Machine-learning estimates for possibly hypothetical materials:

Q: What does ML-r²SCAN give for tetragonal GeNbZn$_2$ (P4/mmm)?
A: The luminous transmittance T$_{lum}$ for a 10 nm thin film is 27.1 %.

Task: estimate the ML-r²SCAN result for NiPtCuSn (Pmmm).
Answer: luminous transmittance T$_{lum}$ for a 10 nm thin film 27.0 %

Task: estimate the ML-r²SCAN result for tetragonal La$_2$Rh$_3$GeSi$_4$ (P-4m2).
Answer: luminous transmittance T$_{lum}$ for a 10 nm thin film 31.1 %

Task: estimate the ML-r²SCAN result for NbAuSn (I4mm).
Answer: luminous transmittance T$_{lum}$ for a 10 nm thin film 20.3 %

Q: What does ML-r²SCAN give for cubic Bi$_2$Ru$_2$O$_7$ (Fd-3m)?
A: The luminous transmittance T$_{lum}$ for a 10 nm thin film is 65.1 %.

Q: What does ML-r²SCAN give for tetragonal Y$_2$Pd$_5$Ge$_2$ (P4/mmm)?
A: The luminous transmittance T$_{lum}$ for a 10 nm thin film is 24.7 %.

Task: estimate the ML-r²SCAN result for monoclinic Sr$_3$PdZn$_3$ (C2/m).
Answer: luminous transmittance T$_{lum}$ for a 10 nm thin film 41.9 %

Task: estimate the ML-r²SCAN result for monoclinic Sn$_3$In$_2$Mn$_4$ (C2/m).
Answer: luminous transmittance T$_{lum}$ for a 10 nm thin film 19.6 %

Q: What does ML-r²SCAN give for hexagonal Zr$_2$Cu$_3$Zn (P6$_3$/mmc)?
A: The luminous transmittance T$_{lum}$ for a 10 nm thin film is 24.6 %.

Task: estimate the ML-r²SCAN result for orthorhombic SrCaPd$_2$Al$_4$ (Amm2).
Answer: luminous transmittance T$_{lum}$ for a 10 nm thin film 40.2 %

Q: What does ML-r²SCAN give for V12Rh3Pd (P-42m)?
A: The luminous transmittance T$_{lum}$ for a 10 nm thin film is 13.0 %.

Task: estimate the ML-r²SCAN result for tetragonal ScNiPd$_5$ (P4/mmm).
Answer: luminous transmittance T$_{lum}$ for a 10 nm thin film 19.8 %

Task: estimate the ML-r²SCAN result for cubic Sm$_3$TiN (Pm-3m).
Answer: luminous transmittance T$_{lum}$ for a 10 nm thin film 26.5 %

Task: estimate the ML-r²SCAN result for U (P63/mmc).
Answer: luminous transmittance T$_{lum}$ for a 10 nm thin film 8.62 %

Q: What does ML-r²SCAN give for tetragonal Nb$_3$Rh$_2$Ag (P4/mmm)?
A: The luminous transmittance T$_{lum}$ for a 10 nm thin film is 16.9 %.

Task: estimate the ML-r2SCAN+rVV10 result for monoclinic Ba$_6$SbTe$_2$I$_3$ (C2/m).
Answer: luminous transmittance T$_{lum}$ for a 10 nm thin film 86.6 %

Q: What does ML-r²SCAN give for tetragonal Ti$_2$Fe$_2$Mg (P4/mbm)?
A: The luminous transmittance T$_{lum}$ for a 10 nm thin film is 20.4 %.

Q: What does ML-r²SCAN give for Ca2LaTiAlGa2 (P-4)?
A: The luminous transmittance T$_{lum}$ for a 10 nm thin film is 27.1 %.

Q: What does ML-r²SCAN give for Y7MgTi3Zn7Ga2 (Cm)?
A: The luminous transmittance T$_{lum}$ for a 10 nm thin film is 26.0 %.

Q: What does ML-r²SCAN give for orthorhombic LaCoO$_3$ (Cmmm)?
A: The luminous transmittance T$_{lum}$ for a 10 nm thin film is 69.5 %.

Task: estimate the ML-r²SCAN result for orthorhombic Y$_4$TiPb$_5$ (Pmmm).
Answer: luminous transmittance T$_{lum}$ for a 10 nm thin film 23.2 %

Q: What does ML-r²SCAN give for Ba3Ca3Al2As4Pt6 (Amm2)?
A: The luminous transmittance T$_{lum}$ for a 10 nm thin film is 34.7 %.

Task: estimate the ML-r²SCAN result for InHf2Zn (Pmmn).
Answer: luminous transmittance T$_{lum}$ for a 10 nm thin film 25.1 %

Task: estimate the ML-r²SCAN result for orthorhombic Pt$_3$In$_2$Sb (Cmcm).
Answer: luminous transmittance T$_{lum}$ for a 10 nm thin film 33.5 %